These calculated values have been blurred a little, so none is exact.

Next is substitutional In on Ge or Si sites at the Si0.75Ge0.25/Si(110) interface (at a coverage of 1.19 × 10¹⁴ atoms cm⁻²) (remark: the alloy is an ordered stand-in), where approximate HSE06 hybrid DFT puts the energy of segregation to the interface from within Si0.75Ge0.25 at about -0.05 eV.
Density functional theory with approximate r2SCAN+rVV10 with HSE06 band edges puts the conduction band offset (HfO2 relative to La2SiO5) for La2SiO5(100) with a tetragonal HfO2(100) overlayer at about 0.06 eV.
Density functional theory with approximate HSE06 hybrid DFT puts the dopant energy difference (Si0.75Ge0.25 interior minus Si interior) for Mg in place of Ge or Si at the interface of Si0.75Ge0.25 on Si(110) (1.19×10¹⁴ per cm²) (remark: another sort of site lies lower; the alloy is an ordered stand-in) at -0.28 eV.
For Si on Zr's site next to a vacancy of O in monoclinic ZrO2 (P21/c), the approximate HSE06 hybrid DFT metastable (2+/+) double donor level below the conduction band is 1.1 eV.
The predicted conduction band offset (Si0.71875Ge0.28125 relative to Si0.9375Sn0.0625) for the Sn0.0625Si0.9375/Ge0.28125Si0.71875 interface grown on Si0.71875Ge0.28125(001), using approximate HSE06 + SOC, is -0.06 eV.
Going by approximate HSE06 hybrid DFT, the metastable (-/2-) double acceptor level above the valence band for the complex formed by silicon on the scandium site and magnesium on the scandium site in C-type scandia should be 4.75 eV.
With approximate r2SCAN+rVV10 with HSE06 band edges, the n-type barrier height for a Zr(0001) contact on Y2Si2O7(110) (remark: this method failed a lab check: a barrier's change between two metals on one substrate) is 1.71 eV.
Entry for interstitial magnesium diffusion in hexagonal lanthana (doubly positive) (remark: The lowest form's or the saddle's largest moves, in the smaller cell and then in HSE06, add up to over 0.8 Å, so HSE06's value is less sure): approximate HSE06 hybrid DFT (0 0 1) in-plane migration barrier = about 0.72 eV.
For interstitial platinum diffusion in hexagonal lanthana (net charge 0), we find the approximate HSE06 hybrid DFT (0 0 1) in-plane migration barrier to be 0.77 eV.
In the case of the complex formed by lanthanum on the zirconium site and hafnium on the zirconium site in monoclinic zirconium dioxide (P21/c, monoclinic) (remark: the host may rearrange around Hf_Zr–La_Zr(+1); the host may rearrange around La_Zr(+1)), the binding energy for Hf_Zr^0 + La_Zr^+ -> (Hf_Zr–La_Zr)^+ (positive = bound) from approximate HSE06 hybrid DFT is -0.20 eV.
The approximate r2SCAN meta-GGA value of the energy of segregation to the interface from within In0.5Ga0.5As for Sb incorporated on As or P sites at the In0.5Ga0.5As/InP(001) heterojunction interface (at a coverage of 0.72 × 10¹⁴ atoms cm⁻²) is 0.08 eV.
For the E(d = 4.27 Å) − E(nearest pair) for q = -1 (lowest found) for the complex formed by nitrogen on the oxygen site and germanium on the zirconium site in m-zirconium dioxide, the approximate r2SCAN meta-GGA value is about 0.1 eV.
In the case of P on N's site next to interstitial Be in wurtzite GaN (P63mc) (remark: the host may rearrange around P_N–Be_i(0)), the metastable (+/0) donor level below the conduction band from approximate HSE06 hybrid DFT is 0.18 eV.
The approximate HSE06 hybrid DFT functional places the binding energy for neutral defects (positive = bound) for N on S's site next to Re on W's site in 2H-WS2 (P63/mmc) (remark: the donor level of Re_W is probably too deep) at about 1.07 eV.
For the In0.25Al0.5Ga0.25As0.625P0.375/Al0.375Ga0.625As0.625P0.375 interface grown on GaAs(001), the valence band offset (In0.25Al0.5Ga0.25As0.625P0.375 relative to Al0.375Ga0.625As0.625P0.375) at the approximate HSE06 + SOC level of theory is about -0.05 eV.
